Estimates, from a fitted model

Columns: ML-estimated band gap E_g [eV]; ML-estimated Debye temperature Θ_D [kelvin]; ML-estimated electronic dielectric constant; ML-estimated melting temperature T_m [kelvin]; ML-estimated bulk modulus [gigapascals]
Li4Cd3In3Ga3Te14, 1.68, 180, 7.1, 974, 31
La2S5Sn, 1.50, 298, 9, 1710, 77
Cs2TiAg2Te0.24S3.76 [P42/mcm], 2.29, 187, 4.9, 1238, 25
LaAlTl2S4, 2.57, 192, 6.4, 1245, 35
Li2Cd3S4, 2.81, 262, 4.9, 1368, 48
Cu1.82Zn0.18O, 2.10, 229, 6.7, 1362, 110
InAs0.43Sb0.57, 0.11, 220, 14, 926, 53
ISb0.5SeTb0.5, 1.59, 150, 7.8, 1020, 25